Rough figures, taken from calculations and perturbed at random.

For the AlAs0.375P0.125Sb0.5–GaAs1−xSbx (x = 0.5625) heterointerface on a (110) InP substrate, the conduction band discontinuity ΔEc (positive if higher in GaAs0.4375Sb0.5625) expected from approximate HSE06 + spin-orbit coupling is -0.63 eV.
Applied to a film of zircon-type TbAsO4(100) on trigonal Hf2N2S(0001) (remark: 4f levels left out), approximate r2SCAN+rVV10 with HSE06 band edges gives the conduction band discontinuity ΔEc (positive if higher in TbAsO4) as 1.07 eV.
Entry for a complex of Sb on the Ge site and Sb on the Ge site in rutile GeO2 (P42/mnm): approximate HSE06 hybrid DFT E_bind (energy released on pairing) for neutral pair from neutral constituents = 0.19 eV.
The table lists the approximate r2SCAN+rVV10 with HSE06 band edges valence band discontinuity ΔEv (positive if higher in MoSi2N4) for a bilayer with HfSe2 on top of MoSi2N4 (remark: this method failed a lab check: barrier for holes) as -0.16 eV.
With exchange and correlation described by approximate r2SCAN meta-GGA, the solute-vacancy binding energy (positive = attractive) for Nb migration by the vacancy mechanism in Au (Fm-3m, fcc, on Au's site, paired with a vacancy of Au) is 0.13 eV.
The 3D migration barrier obtained with approximate r2SCAN meta-GGA for vacancy-mediated vanadium diffusion on the Nb sublattice in Nb (Im-3m, bcc) is about 0.79 eV.
Within the approximate r2SCAN+rVV10 with HSE06 band edges approximation, the conduction band discontinuity ΔEc (positive if higher in CaMoO4) for a film of tetragonal CaMoO4(001) on tetragonal ZrO2(001) takes the value -0.8 eV.
The approximate HSE06 hybrid DFT E_bind (energy released on pairing) for neutral pair from neutral constituents for a complex of Sc on the Al site and Mg on the Al site in 2H-AlN is -0.1 eV.
Based on approximate r2SCAN+rVV10 with HSE06 band edges, the valence band discontinuity ΔEv (positive if higher in SbI3) for a bilayer with PbI2 on top of SbI3 (remark: this method failed a lab check: barrier for holes) is estimated at about 0.33 eV.
